A fitted model's guesses for real and hypothetical materials:

Th4NSe2S in P2/m, no. 10 by ML-r2SCAN+rVV10 -> reflectance at 550 nm 47.6 %
Sr2CuFe6Al in C2/m, no. 12 by ML-r2SCAN meta-GGA -> density of states at the Fermi level with spin-orbit coupling 0.597 per eV per atom